A fitted model's guesses for materials that may not exist (not calculations).

[ML-r2SCAN+rVV10] RbSb2F7 (space group C2/c), (011) surface: surface energy σ = 0.3 J/m²
[ML-PBEsol] NaTi3In2O3 (space group P4/mnc), (111) surface: surface energy σ = 0.9 J/m²
[ML-r²SCAN] Ca2La2SnTi3O10N2 (space group P1), (001) surface: surface energy σ = 1.3 J/m²
[ML-r²SCAN] TiPt3 (space group #139), (211) facet: surface energy σ = 2.3 J/m²
[ML-r²SCAN] Mn2Zn5Al (space group I4/mmm), (110) surface: surface energy σ = 1.4 J/m²
[ML-r²SCAN] Ba3Ge2N2 (space group #11), (110) facet: surface energy σ = 0.6 J/m²
[ML-r²SCAN] GeHg4Zn4Sn3O16 (space group P2), (101) surface: surface energy σ = 0.9 J/m²
[ML-r²SCAN] Ta4Au4C3 (space group #166), (0001) facet: surface energy σ = 1.0 J/m²
[ML-r²SCAN] K2Pt3HfTe2S4 (space group #12), (010) facet: surface energy σ = 0.4 J/m²
[ML-r2SCAN+rVV10] NbTe5 (space group Cmcm), (021) surface: surface energy σ = 0.2 J/m²
[ML-r²SCAN] CaFeCoP2 (space group #119), (110) facet: surface energy σ = 1.2 J/m²
[ML-r²SCAN] In3RhO6 (space group #146), (01-12) facet: surface energy σ = 1.4 J/m²